Estimates for ideal, clean interfaces

P21/c MoO2(010)/Fm-3m Pd(111) interface; surrogate r²SCAN+rVV10; work of separation: 1.72 J/m²
I4/mmm SnF4(001)/Fd-3m C(100) interface; surrogate r²SCAN+rVV10; work of separation: 0.3 J/m²
P6/mmm MgB2(10-11) on Pnma LaYO3(001); surrogate r²SCAN+rVV10 (remark: this method failed a lab check: work of separation); work of separation: 1.76 J/m²
P42/nmc ZrO2(100)/Ia-3 Lu2O3(110) interface; surrogate r²SCAN+rVV10; work of separation: 3.2 J/m²